| formula | symmetry | system | theory | formation energy [eV] |
|---|---|---|---|---|
| La4IrPd2 | No. 12 | V_La× center, La-rich | ML-r²SCAN | 2.41 |
| Sr2Pt2Si | No. 15 | V_Si× center, Si-rich | ML-r2SCAN+rVV10 | 2.46 |
| Ba3Ga3NbGe2O14 | No. 150 | V_Ge× center, Ge-rich | ML-r²SCAN | 9.12 |
| Ba2Pd2Si | No. 43 | V_Ba× center, Ba-rich | ML-r2SCAN+rVV10 | 1.72 |